Machine-learning estimates for materials that may not exist (not simulated directly)

Compound & Space group & System & Functional & Remark & Result \\
\hline
BeRuS$_3$ & P4$_2$/mnm & - & ML-r2SCAN+rVV10 & - & predicted VBM–CBM gap 0.38 eV \\
GeN$_4$PbSi$_2$ & Pmn2$_1$ & (Ge_Pb + Pb_Ge) defect complex, charge: 0 & ML-r²SCAN & - & close anti-site pair energy 1.57 eV \\
Cl$_6$Cs$_2$NaTb & P$\bar{4}$3n & - & ML-HSE & 4f levels left out & predicted VBM–CBM gap 6.60 eV \\
amorphous Si38W30In21Ge11 oxide & - & - & ML-r2SCAN+rVV10 & a learned potential made the glass & Young's modulus of elasticity 49.3 GPa \\
Al$_{20}$ErV$_2$ & Fd$\bar{3}$m & - & ML-r2SCAN+D4 & - & shear modulus of elasticity 66 GPa \\
Ba$_4$HfN$_4$ & P$\bar{1}$ & (2$\bar{2}$1) slab, from the bulk band edges & ML-HSE & - & VBM depth below vacuum 1.92 eV \\
CaMgS$_2$ & I4$_1$/amd & - & ML-r2SCAN and r2SCAN+rVV10 & - & total (electronic + ionic) dielectric constant 15.2 \\
PrAgO3 & Pnma & - & ML-r2SCAN+U & - & ΔH$_f$ -1.93 eV atom⁻¹ \\
Fe$_4$ScZn & F$\bar{4}$3m & - & ML-r²SCAN & - & unscreened plasma frequency 3.64 eV \\
Pb(001) on top of LiTaO$_3$(11$\bar{2}$0) & - & - & ML-r2SCAN+rVV10 with HSE06 band edges & - & φ$_{Bn}$ 0.95 eV \\
tetragonal AgYTe$_2$(100)/cubic ZnSe(110) heterostructure, coincidence cell 2 & - & - & ML-r2SCAN+rVV10 with HSE06 band edges & - & valence-band edge of the film above that of the substrate 0.76 eV \\
Be$_3$BiO$_4$RaSi & Cmcm & neutral $\mathrm{Va_{Be}}$ defect, Be-rich regime & ML-r²SCAN & - & E$_f$ 2.63 eV \\
amorphous La53Ti47 oxynitride with 17% N & - & - & ML-r²SCAN & a learned potential made the glass & predicted band gap (tail states included) 2.86 eV \\
In$_2$Sb$_2$Se$_5$Te & R3m & - & ML-r2SCAN+rVV10 & - & bulk modulus B$_0$ 36.1 GPa \\
LaZn$_4$/4H-SiC(000$\bar{1}$) interface & - & - & ML-r2SCAN with HSE06 band edges & this method failed a lab check & φ$_{Bn}$ 2.26 eV \\
CaLa$_2$Se$_3$ & P$\bar{3}$m1 & (0001) slab & ML-r2SCAN+rVV10 & - & work function Φ 2.78 eV \\
amorphous Al$_2$O$_3$ covered by Ti$_3$Y, interfacial oxygen 4.5 nm⁻² & - & - & ML-r²SCAN & a learned potential made the glass; this method failed a lab check & effective metal work function 3.35 eV \\
Au$_2$IrPd$_3$TiZn$_4$ & R$\bar{3}$ & - & ML-r²SCAN & - & unscreened plasma frequency 3.68 eV \\
interface of SrZr$_{0.5}$Ti$_{0.5}$O$_3$ with CaHf$_{0.5}$Ti$_{0.5}$O$_3$ grown on La$_{0.5}$Y$_{0.5}$ScO$_3$(001) & - & - & an ML model of a dielectric-dependent hybrid with spin–orbit coupling & this method failed a lab check & valence-band edge of the first layer above that of the second layer 0.02 eV \\
amorphous zirconium oxynitride (N/(N+O) = 0.17) & - & - & ML-r2SCAN with HSE06's shift & a learned potential made the glass; this method failed a lab check & predicted Tauc bandgap E$_g$ 3.70 eV \\
C$_3$O$_9$Y$_2$ & I2$_1$3 & - & ML-r²SCAN & - & electron effective mass m* 6.4 mₑ \\
MnSeTe$_2$Y$_4$ & P2/m & - & ML-r2SCAN+rVV10 & - & bulk modulus B$_0$ 62 GPa \\
AlPTeZn & R$\bar{3}$m & - & ML-r2SCAN+rVV10, quasi-harmonic to first order & - & direction-averaged linear expansion coefficient α$_L$(300 K) computed with the r2SCAN functional 6.5 ×10⁻⁶ K⁻¹ \\
Pt(111) on YTaO4(010) (M′-fergusonite structure) & - & - & ML-r2SCAN+rVV10 with HSE06 band edges & - & φ$_{Bn}$ 1.93 eV \\
Mn$_2$SiY & Cmcm & - & ML-r²SCAN & - & ΔH$_f$ -0.49 eV atom⁻¹ \\
CaCrS$_5$Y & P2$_1$/c & - & ML-r2SCAN+U & - & bulk modulus B$_0$ 51.6 GPa \\
S$_2$Sn & Fd$\bar{3}$m & $\mathrm{Mg_{i}}$ defect & an ML model of the study of a defect (r2SCAN, against HSE06's band edges) & further charges may be stable & defect formation energy (DFE) with E$_F$ at the center of the band gap, under defect-favoring growth conditions -0.66 eV \\
Nb$_3$P$_4$Sc$_2$ & P2$_1$/c & - & ML-r²SCAN & - & predicted VBM–CBM gap 0.00 eV \\
La & P6$_3$/mmc & dilute Mo dopant & ML-r²SCAN & - & solution energy relative to the elemental solute 1.47 eV \\
a-Ge$_{0.78}$Al$_{0.11}$Zn$_{0.11}$O$_{1.83}$ & - & - & ML-r2SCAN+rVV10 & a learned potential made the glass & Young's modulus of elasticity 55 GPa \\
Cu2WO4 & P-1 & Cl on O's site, in the growth that favours it most & ML-r2SCAN with HSE06 band edges & further charges may be stable & defect formation energy with E$_F$ halfway between the VBM and CBM 1.96 eV \\
SeP2O7 & P21 & (11-1) surface & an ML model of the study of adsorption in HSE06 (starting from r2SCAN+rVV10's structures) & - & energy of adsorption of CO from the Heyd–Scuseria–Ernzerhof (HSE06) functional -0.53 eV \\